Estimates for ideal, clean interfaces

Compound & Functional & Remark & Work of separation [J/m²] \\
\hline
film of tetragonal Mn$_{2}$Au (001) on cubic LaPd$_{3}$ (100) & surrogate r2SCAN+rVV10 & - & 3.41 \\
film of trigonal TiTe$_{2}$ (0001) on inverse perovskite Ti$_{3}$InN (111) & surrogate r2SCAN+rVV10 & - & 1.47 \\
Pt (111)/MoN-terminated δ-MoN-structured MoN (11$\bar{2}$0) & surrogate r2SCAN+rVV10 & this method has passed no lab check, and failed one on pairs that react & 3.62 \\
film of hexagonal Sr (10$\bar{1}$1) on hexagonal close-packed Os (10$\bar{1}$1) & surrogate r2SCAN+rVV10 & - & 2.56 \\
film of orthorhombic CaZrO$_{3}$ (100) on orthorhombic Bi$_{2}$GeO$_{5}$ (100) & surrogate r2SCAN+rVV10 & - & 2 \\
Pmmn RuB2(100) on P-62m TaN(10-10) & surrogate r2SCAN+rVV10 & - & 3.78 \\
film of hexagonal Be (0001) on hexagonal MnAs (10$\bar{1}$0) & surrogate r2SCAN+rVV10 & - & 1.74 \\
Fm-3m BaF2(111) on R-3m KPrO2(0001) & surrogate r2SCAN+rVV10 & - & 0.23 \\
film of orthorhombic PtSi (101) on rhombohedral Bi (01$\bar{1}$2) & surrogate r2SCAN+rVV10 & - & 1.4 \\
film of C49 HfGe$_{2}$ (010) on hexagonal Ti (10$\bar{1}$1) & surrogate r2SCAN+rVV10 & - & 4.39 \\
film of cubic ScNiSb (100) on tetragonal AgGaSe$_{2}$ (101) & surrogate r2SCAN+rVV10 & - & 1.25 \\
Al (001)/Zr-terminated orthorhombic perovskite-structured SrZrO$_{3}$ (101) & surrogate r2SCAN+rVV10 & this method failed a lab check: a work of adhesion's change between two substrates & 1.43 \\
film of full-Heusler Co$_{2}$FeAl (111) on tetragonal TeO$_{2}$ (110) & surrogate r2SCAN+rVV10 & this method failed a lab check: work of separation & 2.66 \\
film of cubic NaCl (110) on rhombohedral KLaO$_{2}$ (10$\bar{1}$4) & surrogate r2SCAN+rVV10 & - & 0.42 \\
film of monoclinic Ni$_{3}$Sn$_{4}$ (001) on orthorhombic Pd$_{2}$B (101) & surrogate r2SCAN+rVV10 & - & 2.43 \\
film of cubic SrHg (100) on face-centered cubic Pb (111) & surrogate r2SCAN+rVV10 & - & 1.28 \\
film of SiO$_{2}$ (001) (I$\bar{4}$2d) on trigonal GaAsO$_{4}$ (01$\bar{1}$2) & surrogate r2SCAN+rVV10 & - & 2.21 \\
film of cubic SrTiO$_{3}$ (100) on orthorhombic SiSe$_{2}$ (010) & surrogate r2SCAN+rVV10 & - & 0.36 \\
Fm-3m LiBr(110) on F-43m BeS(110) & surrogate r2SCAN+rVV10 & - & 0.31 \\
F-43m GaAs(111)A on P63mc ZnS(0001)A [4H polytype] & surrogate r2SCAN+rVV10 & - & 1.14 \\
P63/mmc Ti2GaC(0001) on P63/mcm Sc5Si3(0001) & surrogate r2SCAN+rVV10 & - & 3.69 \\
film of cubic YbHg (111) on α-Ta (110) & surrogate r2SCAN+rVV10 & - & 2.51 \\
Pd (111)/TaN (10$\bar{1}$0) (tungsten carbide type) & surrogate r2SCAN+rVV10 & this method has passed no lab check, and failed one on pairs that react & 2.41 \\
Pm-3n V3Ge(111) on P63/mmc GaSe(0001) & surrogate r2SCAN+rVV10 & this method failed a lab check: work of separation & 1.87 \\
film of hexagonal MnAs (10$\bar{1}$0) on tetragonal CaHCl (001) & surrogate r2SCAN+rVV10 & this method failed a lab check: work of separation & 0.29 \\
film of tetragonal MoSi$_{2}$ (101) on monoclinic LaNbO$_{4}$ (110) & surrogate r2SCAN+rVV10 & this method failed a lab check: work of separation & 0.87 \\
film of hexagonal MgB$_{2}$ (0001) on cubic Fe$_{4}$N (111) & surrogate r2SCAN+rVV10 & - & 5.88 \\
Ru (0001)/V-terminated A15-structured V$_{3}$Si (111) & surrogate r2SCAN+rVV10 & this method has passed no lab check, and failed one on pairs that react & 5.18 \\
film of face-centered cubic Ag (100) on tetragonal Hf$_{2}$Si (001) & surrogate r2SCAN+rVV10 & - & 3.3 \\
P43212 Y2Ge2O7(001) on Fm-3m NaBr(100) & surrogate r2SCAN+rVV10 & - & 0.5 \\
I4/mcm Ni2B(211) on P4/mmm TiAlN2(001) [rock salt (100)] & surrogate r2SCAN+rVV10 & - & 3.02 \\
P-6m2 MoP(10-10) on Pm-3m AuZn(111) & surrogate r2SCAN+rVV10 & - & 1.82 \\